Rough figures, taken from calculations and perturbed at random.

With the approximate r²SCAN functional, the migration barrier in all three dimensions for interstitial Zr (Zrᵢ) diffusion in fluorite-type calcium fluoride (+4 charge state) (remark: 2 of the search's elastic bands or relaxations gave no result, which could hide a lower path; In r2SCAN a form with the displaced host atom further from the guest, or the host further rearranged, lies up to 0.8 eV below the lowest compact form; The r2SCAN search in 324 sites also met a path whose top is at only about 2.4 eV; The lowest form's or the saddle's largest moves, in the smaller cell and then in HSE06, add up to over 0.8 Å, so HSE06's value is less sure) works out to about 2.8 eV.
The approximate HSE06 prediction for the migration barrier in all three dimensions of Ta migration by the interstitial mechanism in Sc2O3 (Ia-3, bixbyite, charge +5) (remark: r2SCAN's barrier changed by -0.33 eV from the smaller supercell to the larger, so it may not be converged in the cell's size) is about 3.07 eV.
Q: What is the approximate HSE06 migration barrier in all three dimensions for the Be–vacancy pair moving on the Ga sublattice in zinc-blende gallium phosphide (-4 charge state) (remark: The guest and the vacancy have formal charges of one sign, so they may repel, and be kept together only by the definition)? A: about 2.07 eV.
This section concerns interstitial Ar (Arᵢ) diffusion in zircon-type hafnium silicate (neutral), whose migration energy (E_m) parallel to [0 0 1] in approximate r²SCAN is 0.14 eV.
For the migration barrier in all three dimensions for the Ga–vacancy pair moving on the Ir sublattice in fcc iridium, the approximate r²SCAN value is 2.12 eV.
Q: What is the approximate r²SCAN migration barrier in all three dimensions for interstitial La (Laᵢ) diffusion in zinc-blende ZnS (+3 charge state)? A: about 0.23 eV.
Our approximate HSE06 estimate of the migration barrier in all three dimensions for interstitial Mo (Moᵢ) diffusion in garnet YAG (+3 charge state, unpaired electrons: 3) is about 2.0 eV.
As for interstitial Au (Auᵢ) diffusion in zinc-blende ZnSe (+1 charge state), the migration barrier in all three dimensions with approximate r²SCAN comes out at 0.5 eV.
With exchange and correlation described by approximate r²SCAN, the migration barrier in all three dimensions for B migration by the interstitial mechanism in GaSb (F-43m, zinc-blende, charge +1) is 0.9 eV.
For P migration by the interstitial mechanism in CaF2 (Fm-3m, fluorite-type, charge +5) (remark: 7 of the search's elastic bands or relaxations gave no result, which could hide a lower path; In r2SCAN a form with the displaced host atom further from the guest, or the host further rearranged, lies up to 0.1 eV below the lowest compact form; In r2SCAN the search met a form with two or more host atoms on other elements' sites, 2.6 eV under the path's top), the migration barrier in all three dimensions at the approximate r²SCAN level of theory is about 2.47 eV.
As for interstitial Br (Brᵢ) diffusion in rock-salt magnesium oxide (+1 charge state) (remark: The lowest form's or the saddle's largest moves, in the smaller cell and then in HSE06, add up to over 0.8 Å, so HSE06's value is less sure), the migration barrier in all three dimensions with approximate HSE06 comes out at 2.48 eV.
Approximate HSE06 | interstitial W (Wᵢ) diffusion in hexagonal lanthanum oxide (+6 charge state) | E_mig within the (0 0 1) plane | about 2.0 eV
As for Ag migration by the interstitial mechanism in AlAs (F-43m, zinc-blende, charge +1), the migration barrier in all three dimensions with approximate HSE06 comes out at about 0.1 eV.
For the migration barrier in all three dimensions for Cl migration by the vacancy mechanism in TiO2 (I41/amd, anatase, on O's site, paired with a vacancy of O, charge +3) (remark: The r2SCAN search in 96 sites also met a path whose top is at only about 1.5 eV), the approximate r²SCAN value is about 2.12 eV.
